Machine-learning estimates, not calculations

ML-estimated hybrid DFT (HSE06) predicts that migration of the Sn interstitial in tetragonal zirconium dioxide (q=0) has a migration barrier of 1.23 eV.
estimated hybrid DFT (HSE06) predicts that migration of the N interstitial in zinc-blende ZnS (q=-3) has a migration barrier of 1.7 eV.
estimated hybrid DFT (HSE06) predicts that diffusion of O-site As via O vacancies in hexagonal lanthana (q=-1) has a migration barrier of 2.97 eV.
ML-predicted DFT (r2SCAN) predicts that Te migration by the vacancy mechanism in GeO2 [P3121] (α-quartz, on O's site, paired with a vacancy of O, charge +2) has a migration barrier of 3.08 eV.
estimated hybrid DFT (HSE06) gives migration of the S interstitial in wurtzite beryllium oxide (q=-2) a migration barrier of 2.4 eV.
estimated hybrid DFT (HSE06) gives migration of the Sn interstitial in ordered zinc-blende SiGe (q=+1) a migration barrier of 1.42 eV.
estimated hybrid DFT (HSE06) gives diffusion of Zn-site Hf via Zn vacancies in zinc telluride (q=0) a migration barrier of 1.47 eV.
ML-DFT (r2SCAN) gives migration of the Br interstitial in diamond-cubic carbon (q=+3) a migration barrier of 5.87 eV.